HfMnFe₂ [R3̄m], (0001) slab | ML-r²SCAN | chlorine adsorption energy calculated with the r²SCAN functional: -2.54 eV
Ag2Pd9Be7 [Cmmm], (131) surface | ML-RPBE | C adsorption energy (RPBE): 3.30 eV
LuPS4 [I41/amd], (100) surface | an ML model of the study of adsorption in HSE06 (starting from r2SCAN's structures) | energy of adsorption of OH from the Heyd–Scuseria–Ernzerhof (HSE06) functional: 1.17 eV
Ta₃CoGa₂C [Fd3̄m], (111) slab | ML-r²SCAN | hydrogen adsorption energy calculated with the r²SCAN functional: -1.27 eV
ThTi₅ [P6/mmm], (101̄0) slab | ML-RPBE | O adsorption energy (RPBE): -3.26 eV
Si₃₉C₄₁ [P4̄], (312) slab | an ML model of the study of adsorption in HSE06 (starting from r2SCAN's structures) | DFT-HSE06 adsorption energy of atomic sulfur: -1.77 eV
FeRu₃Al₂ [P4/mmm], (110) slab | ML-r²SCAN | hydrogen adsorption energy calculated with the r²SCAN functional: -0.80 eV
TaNi₄O [I4/mmm], (116) slab | ML-RPBE | ΔE_OOH* (RPBE): 2.65 eV
SrCa₂Zr₁₀Al₂Si₈ [Pm], (101) slab | ML-RPBE | H adsorption energy (RPBE): -0.99 eV
BaCaCo₃Ge₂ [Pmma], (001) slab | ML-RPBE | ΔE_CH₃* (RPBE): 0.58 eV
Nd₂MgMnO₆ [R3̄], (101̄4) slab | an ML model of the study of adsorption in HSE06+D4 (starting from r2SCAN's structures) | ΔE_ads(CO) at the HSE06-D4 level: -0.99 eV
Cu2Al2Se3S [C2], (101) surface | ML-RPBE | ΔE_CO* (RPBE): -0.56 eV
Au8Zn2Ge [P-3], (10-10) surface | ML-r²SCAN | carbon adsorption energy calculated with the r²SCAN functional: 4.15 eV
SmScS₂ [R3̄m], (112̄0) slab | an ML model of the study of adsorption in HSE06+D4 (starting from r2SCAN's structures) | ΔE_ads(CH₃) at the HSE06-D4 level: 0.18 eV
RhCo₄Ni₇ [P1̄], (001) slab | ML-RPBE | S adsorption energy (RPBE): -1.64 eV
CaSiN₂ [Pna2₁], (100) slab | an ML model of the study of adsorption in HSE06 (starting from r2SCAN's structures) | DFT-HSE06 adsorption energy of atomic oxygen: 0.60 eV